Learned estimates of DFT results for materials that may not exist (not calculations).

La2TmRu2 [I4/mmm, no. 139]
functional: ML-r²SCAN
interband imaginary permittivity ε″ at 1.25 eV: 27.1

Y8Pt3OSe4 [R-3m, no. 166]
functional: ML-r²SCAN
interband imaginary permittivity ε″ at 1.25 eV: 9.7

CaYZn5As2 [P4/mmm, no. 123]
functional: ML-r²SCAN
interband imaginary permittivity ε″ at 1.25 eV: 21.3

Te4Ag5Au2 [P2/m, no. 10]
functional: ML-r²SCAN
interband imaginary permittivity ε″ at 1.25 eV: 7.4

HfLaGa6 [P-6m2]
functional: ML-r²SCAN
interband imaginary permittivity ε″ at 1.25 eV: 44.1

Nb2AlCu6Pt6Rh12 [P-4m2, no. 115]
functional: ML-r²SCAN
interband imaginary permittivity ε″ at 1.25 eV: 50.6

AuGe2As4 [I-42m, no. 121]
functional: ML-r²SCAN
interband imaginary permittivity ε″ at 1.25 eV: 14.8

Zr6RhO2 [P-62m, no. 189]
functional: ML-r²SCAN
interband imaginary permittivity ε″ at 1.25 eV: 33.5

Sc8Sn [I4/mmm, no. 139]
functional: ML-r²SCAN
interband imaginary permittivity ε″ at 1.25 eV: 27.5

Co3Ni4CuSi16 [R-3m]
functional: ML-r²SCAN
interband imaginary permittivity ε″ at 1.25 eV: 9.1

LaPtCu4 [F-43m, no. 216]
functional: ML-r²SCAN
interband imaginary permittivity ε″ at 1.25 eV: 20.3

Sc2Au [C2/m, no. 12]
functional: ML-r²SCAN
interband imaginary permittivity ε″ at 1.25 eV: 26.7

CoNi6In [P4/mmm, no. 123]
functional: ML-r²SCAN
interband imaginary permittivity ε″ at 1.25 eV: 43.6

Sc3Pd4Ge [Im-3m]
functional: ML-r²SCAN
interband imaginary permittivity ε″ at 1.25 eV: 21.0

Nb3TiC2Se2 [P3m1]
functional: ML-r²SCAN
interband imaginary permittivity ε″ at 1.25 eV: 31.2

Nb3Ag2S6 [P6_3/mcm, no. 193]
functional: ML-r²SCAN
interband imaginary permittivity ε″ at 1.25 eV: 2.36

La12Zr5Ga3N6 [Im-3m, no. 229]
functional: ML-r2SCAN+rVV10
interband imaginary permittivity ε″ at 1.25 eV: 28.4

Ti2NbIn [P4/mmm, no. 123]
functional: ML-r²SCAN
interband imaginary permittivity ε″ at 1.25 eV: 27.1

Mg2Hf4CGa [P-3m1, no. 164]
functional: ML-r²SCAN
interband imaginary permittivity ε″ at 1.25 eV: 24.5

Yb3Pt3Ga8 [C2/m, no. 12]
functional: ML-r²SCAN
interband imaginary permittivity ε″ at 1.25 eV: 34.9

SrPd3Sn [Imma, no. 74]
functional: ML-r²SCAN
interband imaginary permittivity ε″ at 1.25 eV: 17.9

CrPt6Cu [Fm-3m]
functional: ML-r²SCAN
interband imaginary permittivity ε″ at 1.25 eV: 43.7

Cl2Zn2Ga [Cmc2_1, no. 36]
functional: ML-r²SCAN
interband imaginary permittivity ε″ at 1.25 eV: 3.49

BaPt2SnSi [P4/nmm, no. 129]
functional: ML-r²SCAN
interband imaginary permittivity ε″ at 1.25 eV: 27.0